Estimates, from a fitted model

Each compound, then its ML-estimated thermal conductivity [W/(m K)]
Lu2Si1.99Ba0.01O7: 6.7
CsNiP: 6.6
Fe10Ag4B2O19: 3.06
Gd4ZnPt: 1.87
AlCdGaS4: 1.94
Br3N: 1.33
K0.08Rb1.92HgO2: 1.24
Ti0.92Ta0.08O2: 4.50
CsY(WO4)2: 2.52
Cs3Bi1.74Sb0.26Br9: 0.232
Ce0.7La0.3B6: 43.4
NdNiN: 10.2
Ta0.5Nb0.5I5 (P-1, no. 2): 0.61
Li0.2Cs2.8In3P4O16: 1.89
Al0.98Ga0.02P (F-43m, no. 216): 41.3
Nb0.95Sc0.05CoSn: 8.3
NiMg(CO3)2: 6.2
K3Ni3As2: 8.9
RbBiTe2: 0.68
Zr3Sc4O12: 3.35
YSbRe: 5.2
Eu3InSb3: 1.06
HgC3F13: 1.27
SiAg8Se6: 0.247